{"formula": "NiSc3P", "sg": "Pmmn, orthorhombic", "xc": "ML-r²SCAN", "transverse wave speed c_T [km s⁻¹]": 3.4}
{"formula": "AgSnSbSe3", "sg": "P3m1", "xc": "ML-r2SCAN+rVV10", "transverse wave speed c_T [km s⁻¹]": 1.7}
{"formula": "TaIrSe4", "sg": "Cm", "xc": "ML-r2SCAN+rVV10", "transverse wave speed c_T [km s⁻¹]": 1.6}
{"formula": "GdGeF7", "sg": "P21/c, monoclinic", "xc": "ML-r²SCAN", "transverse wave speed c_T [km s⁻¹]": 2.7}
{"formula": "Cu2BaGe5", "sg": "Immm, orthorhombic", "xc": "ML-r²SCAN", "transverse wave speed c_T [km s⁻¹]": 2.3}
{"formula": "Hf7Co6B8", "sg": "P6/m", "xc": "ML-r²SCAN", "transverse wave speed c_T [km s⁻¹]": 3.6}
{"formula": "PuNaTeSe6", "sg": "C2/c, monoclinic", "xc": "ML-r²SCAN", "transverse wave speed c_T [km s⁻¹]": 1.5}
{"formula": "AuHfScS4", "sg": "Imma", "xc": "ML-r²SCAN", "transverse wave speed c_T [km s⁻¹]": 2.1}
{"formula": "Ge5H9C13OF5", "sg": "P2, monoclinic", "xc": "ML-r2SCAN+rVV10", "transverse wave speed c_T [km s⁻¹]": 1.9}
{"formula": "LaIr2GaAs", "sg": "P4/nmm", "xc": "ML-r²SCAN", "transverse wave speed c_T [km s⁻¹]": 2.0}
{"formula": "Co2F3", "sg": "C2/c", "xc": "ML-r²SCAN", "transverse wave speed c_T [km s⁻¹]": 2.5}
{"formula": "Ir5CrSn2B2", "sg": "Ima2, orthorhombic", "xc": "ML-r²SCAN", "transverse wave speed c_T [km s⁻¹]": 2.5}